1. Sc<sub>2</sub>Sn<sub>2</sub>O<sub>5</sub> (P2<sub>1</sub>/c), vanadium-on-Sc substitution: ML-r²SCAN with HSE06 band edges (remark: further charges may be stable) transition level above valence band (+1/0) 0.65 eV